| formula | symmetry | functional | elastic constant (C11) [GPa] |
|---|---|---|---|
| Na6(TeO4)2ClF | Fm-3m, no. 225 | ML-r2SCAN | 92 |
| Y2Sc2Fe3Ni | P4/mmm, no. 123 | ML-r2SCAN | 114 |
| Ti6NiBi2 | P-62m, no. 189 | ML-r2SCAN | 182 |
| AgPtRhO4 | Imma, no. 74 | ML-r2SCAN | 222 |
| Co2AlGe | P4/mmm, no. 123 | ML-r2SCAN | 300 |
| Zr3N | R-3m | ML-r2SCAN | 247 |
| SrCa2P2 | P4_2mc, no. 105 | ML-r2SCAN+rVV10 and r2SCAN | 67 |
| Li2InGaTe3Se | P222 | ML-r2SCAN+rVV10 | 45 |
| YZrScTiRu4 | Pmm2 | ML-r2SCAN | 304 |
| Cd2Ga6Cu2P7 | P-6c2, no. 188 | ML-r2SCAN | 147 |
| CuInY4S8 | F-43m, no. 216 | ML-r2SCAN | 99 |
| Y2Mn3CuGa4 | P-4m2, no. 115 | ML-r2SCAN | 143 |
| Ca3Zr8Sn2Ru9 | I4/mmm, no. 139 | ML-r2SCAN | 240 |
| YRuIrC2 | I-4m2, no. 119 | ML-r2SCAN | 377 |
| Cs2VCu3B2O10 | Pnma, no. 62 | ML-r2SCAN+U | 83 |
| Cs2SO3 | P-3m1 | ML-r2SCAN | 40 |